Estimated by a model fitted to DFT

| Formula | Theory | Remark | Result |
|---|---|---|---|
| hexagonal hafnium diboride (11-20) with a fcc copper (100) overlayer | ML-predicted r2SCAN+rVV10 | - | work per unit area to separate the interface into two free surfaces 3.8 J/m² |
| platinum (111)/nickel germanide (011) (MnP type) interface | ML-predicted r2SCAN+rVV10 | this method has passed no lab check, and failed one on pairs that react | reversible work per unit area to separate the interface into two free surfaces 3.4 J/m² |